Task: estimate the ML-r2SCAN+rVV10 shifted to the HSE06 gap result for the strontium silver arsenide SrAgAs in P-6m2.
Answer: direct absorption edge (α = 10 μm⁻¹) 1.73 eV

Task: estimate the ML-r2SCAN+rVV10 shifted to the HSE06 gap result for AgBr<sub>6</sub>NaPrRb in R3.
Answer: direct absorption edge (α = 10 μm⁻¹) 5.07 eV

Q: What does ML-r2SCAN+rVV10 shifted to the HSE06 gap give for the rubidium sodium molybdenum sulfide RbNaMoS<sub>4</sub> in P2<sub>1</sub>/m?
A: The direct absorption edge (α = 10 μm⁻¹) is 2.61 eV.

Task: estimate the ML-r2SCAN shifted to the HSE06 gap result for the yttrium zinc fluoride Y<sub>2</sub>ZnF<sub>8</sub> in C2.
Answer: direct absorption edge (α = 10 μm⁻¹) 9.50 eV

Q: What does ML-r2SCAN+rVV10 shifted to the HSE06 gap give for Cd<sub>7</sub>In<sub>16</sub>Se<sub>28</sub>Te<sub>5</sub> in P-42m?
A: The direct absorption edge (α = 10 μm⁻¹) is 2.52 eV.

Task: estimate the ML-r2SCAN shifted to the HSE06 gap result for CaGa12H12 in C2/c.
Answer: direct absorption edge (α = 10 μm⁻¹) 2.98 eV

Q: What does ML-r2SCAN shifted to the HSE06 gap give for Y2CuBiO4 in P-6m2?
A: The direct absorption edge (α = 10 μm⁻¹) is 2.72 eV.

Task: estimate the ML-r2SCAN shifted to the HSE06 gap result for Ba2K2NiVF14 in C2/c.
Answer: direct absorption edge (α = 10 μm⁻¹) 3.99 eV

Q: What does ML-r2SCAN+rVV10 shifted to the HSE06 gap give for BrClHPb in Cm?
A: The direct absorption edge (α = 10 μm⁻¹) is 4.39 eV.

Q: What does ML-r2SCAN shifted to the HSE06 gap give for the yttrium copper calcium oxide Y<sub>2</sub>Cu<sub>2</sub>CaO<sub>6</sub> in Pmc2<sub>1</sub>?
A: The direct absorption edge (α = 10 μm⁻¹) is 3.68 eV.

Task: estimate the ML-r2SCAN shifted to the HSE06 gap result for the lanthanum aluminum oxide La<sub>12</sub>Al<sub>6</sub>O<sub>25</sub> in C2.
Answer: direct absorption edge (α = 10 μm⁻¹) 2.19 eV

Q: What does ML-r2SCAN shifted to the HSE06 gap give for the gallium vanadium sulfide GaV<sub>3</sub>S<sub>9</sub> in P3?
A: The direct absorption edge (α = 10 μm⁻¹) is 1.57 eV.